According to ML-DFT (r2SCAN), amorphous In33Zn32Si21Sn14 oxide (remark: a learned potential made the glass) has a dielectric constant κ (static) of 12.3.
At the ML-DFT (r2SCAN) level, amorphous Ti86Ir14 oxide (remark: a learned potential made the glass) shows a dielectric constant κ (static) of 29.9.
At the ML-DFT (r2SCAN) level, non-crystalline Zr$_{0.62}$La$_{0.22}$Sc$_{0.16}$O$_{x}$ (remark: a learned potential made the glass) shows a dielectric constant κ (static) of 23.8.
At the ML-DFT (r2SCAN) level, amorphous Zr65La22Hf13 oxynitride with 15% N (remark: a learned potential made the glass) shows a dielectric constant κ (static) of 25.2.
According to ML-DFT (r2SCAN), non-crystalline Lu-Hf-O-N (cation ratio Lu:Hf = 69:31, N/(N+O) = 0.5) (remark: a learned potential made the glass) has a dielectric constant κ (static) of 20.0.
At the ML-DFT (r2SCAN) level, non-crystalline As–P–Se (55 at.% As, 8 at.% P and 37 at.% Se) (remark: a learned potential made the glass) shows a dielectric constant κ (static) of 13.1.
According to ML-DFT (r2SCAN), non-crystalline hafnium-hydrogen (70 at.% Hf and 30 at.% H, ρ = 2.066 g/cm³) (remark: a learned potential made the glass) has a dielectric constant κ (static) of 16.1.
According to ML-DFT (r2SCAN), non-crystalline Ge–Si–Se–S (19 at.% Ge, 15 at.% Si, 29 at.% Se and 37 at.% S) (remark: a learned potential made the glass) has a dielectric constant κ (static) of 6.49.